| formula | space group | system | theory | remark | result |
|---|---|---|---|---|---|
| cubic MgO(100) covered by tetragonal ZrSiSe(001) | - | - | ML-r2SCAN+rVV10 | this method failed a lab check | work per unit area to separate the interface into two free surfaces 0.38 J/m² |
| BeBiBO4 | R3 | (02-21) surface | ML-r²SCAN | - | surface formation energy 0.75 J/m² |
| BaYNbGe3(112) slab | P4/mmm | - | ML-r²SCAN | - | electron work function 3.19 eV |
| CuZnF6(10-12) slab | P-31c | - | ML-r²SCAN | - | surface formation energy 0.46 J/m² |